Machine-learning estimates for possibly hypothetical materials:

We ran ML-r²SCAN+U on Y2NF3 (P21/c) and found that its shear modulus of elasticity is 50 GPa.
We ran ML-r²SCAN+rVV10 on NiZn4La12 (I-42m) and found that its shear modulus of elasticity is 14.3 GPa.